Machine-learning estimates (not simulated directly).

We ran ML-r2SCAN meta-GGA on the Zr3Pt–Al2O3 interface (remark: a learned potential made the glass; this method failed a lab check) and found that its effective work function is 3.70 eV.
When the crystalline Re3Cr–ZrO2 interface, interfacial oxygen 7 nm⁻² is calculated with ML-r2SCAN meta-GGA (remark: a learned potential made the glass; this method failed a lab check), the effective work function is 4.72 eV.
When Sr3Pd on amorphous Al2O3 with 2 O/nm² between them is calculated with ML-r2SCAN meta-GGA (remark: a learned potential made the glass; this method failed a lab check), the effective work function is 3.17 eV.
When the Bi3Pd–Al2O3 interface is calculated with ML-r2SCAN meta-GGA (remark: a learned potential made the glass; this method failed a lab check), the effective work function is 4.33 eV.
When the Ag3Hf–Al2O3 interface, interfacial oxygen 7 nm⁻² is calculated with ML-r2SCAN meta-GGA (remark: a learned potential made the glass; this method failed a lab check), the effective work function is 4.85 eV.
We ran ML-r2SCAN meta-GGA on the crystalline Ti3VN4–HfO2 interface (remark: a learned potential made the glass; this method failed a lab check) and found that its effective work function is 3.80 eV.
We ran ML-r2SCAN meta-GGA on the LuCu–HfO2 interface (remark: a learned potential made the glass; this method failed a lab check) and found that its effective work function is 3.35 eV.
We ran ML-r2SCAN meta-GGA on the Ti3Hf–Al2O3 interface (remark: a learned potential made the glass; this method failed a lab check) and found that its effective work function is 3.68 eV.
We ran ML-r2SCAN meta-GGA on the largely disordered Be3Pt–HfSiO4 interface (remark: a learned potential made the glass; this method failed a lab check) and found that its effective work function is 4.25 eV.
When the crystalline Si3YN4–HfO2 interface, interfacial oxygen 7 nm⁻² is calculated with ML-r2SCAN meta-GGA (remark: a learned potential made the glass; this method failed a lab check), the effective work function is 4.25 eV.
We ran ML-r2SCAN meta-GGA on largely disordered Pb3Ni on amorphous ZrO2 with 7 O/nm² between them (remark: a learned potential made the glass; this method failed a lab check) and found that its effective work function is 4.74 eV.
When Ir3Tc on amorphous SiO2 is calculated with ML-r2SCAN meta-GGA (remark: a learned potential made the glass; this method failed a lab check), the effective work function is 4.72 eV.
We ran ML-r2SCAN meta-GGA on the SrAu–HfO2 interface (remark: a learned potential made the glass; this method failed a lab check) and found that its effective work function is 3.31 eV.
We ran ML-r2SCAN meta-GGA on the crystalline MoTiN2–ZrO2 interface, interfacial oxygen 4.5 nm⁻² (remark: a learned potential made the glass; this method failed a lab check) and found that its effective work function is 5.01 eV.
When the largely disordered RuSc–HfO2 interface is calculated with ML-r2SCAN meta-GGA (remark: a learned potential made the glass; this method failed a lab check), the effective work function is 3.62 eV.
When the CdHf–HfO2 interface, interfacial oxygen 7 nm⁻² is calculated with ML-r2SCAN meta-GGA (remark: a learned potential made the glass; this method failed a lab check), the effective work function is 3.76 eV.